# Output of a DFT surrogate for real and hypothetical materials

We ran ML-r²SCAN with HSE06 band edges on an Al_i center in LiAlS2 (space group I-42d) (remark: further charges may be stable) and found that its (1-/0) thermodynamic transition level above the valence band edge is 3.98 eV. We ran ML-r²SCAN with HSE06 band edges on Mg on Al's site in Al3IrO6 (space group R-3) (remark: further charges may be stable) and found that its (1-/0) thermodynamic transition level above the valence band edge is 1.07 eV. When a Vac_F center in BF3 (space group P4/nmm) is calculated with ML-DD-RSH-CAM (remark: further charges may be stable), the (1-/0) thermodynamic transition level above the valence band edge is 9.34 eV. We ran ML-r²SCAN with HSE06 band edges on a Sb_Bi center in AgBiSe2 (space group R-3m) (remark: further charges may be stable) and found that its (1-/0) thermodynamic transition level above the valence band edge is 0.52 eV. We ran ML-hybrid DFT (HSE06) on an I_S center in RbKS (space group Pnma) (remark: further charges may be stable) and found that its (1-/0) thermodynamic transition level above the valence band edge is 3.69 eV. When interstitial P in Al2In9P11 (space group P-1) is calculated with ML-r²SCAN+rVV10 with HSE06 band edges (remark: further charges may be stable), the (1-/0) thermodynamic transition level above the valence band edge is 1.14 eV. When a C_Sb center in Ca6Sb2AsP (space group P21/c) is calculated with ML-r²SCAN+rVV10 with HSE06 band edges (remark: further charges may be stable), the (1-/0) thermodynamic transition level above the valence band edge is 0.94 eV. When a Si_Sb center in Sb2S3 (space group P-1) is calculated with ML-r²SCAN+rVV10 with HSE06 band edges (remark: further charges may be stable), the (1-/0) thermodynamic transition level above the valence band edge is 1.18 eV. When a Ra_Ba center in Ba2GeO4 (space group P21/c) is calculated with ML-DD-RSH-CAM (remark: further charges may be stable), the (1-/0) thermodynamic transition level above the valence band edge is 6.58 eV. We ran ML-hybrid DFT (HSE06) on a vanadium antisite on the In site in V3In4SbO16 (space group P-1) (remark: further charges may be stable) and found that its (1-/0) thermodynamic transition level above the valence band edge is 3.55 eV. We ran ML-hybrid DFT (HSE06) on a N_O center in BAsO4 (space group P3121) (remark: further charges may be stable) and found that its (1-/0) thermodynamic transition level above the valence band edge is 3.28 eV. We ran ML-r²SCAN with HSE06 band edges on Mg on Sc's site in BaCuScS3 (space group Cmcm) (remark: further charges may be stable) and found that its (1-/0) thermodynamic transition level above the valence band edge is 0.04 eV.